At the ML-r²SCAN+rVV10 level, Pd2La6Te3Se (C2/m) shows a modulus of rigidity of 25.4 GPa.

According to ML-G0W0 with spin-orbit coupling, In3AsP2 (P-62m) has a predicted energy gap of 0.88 eV.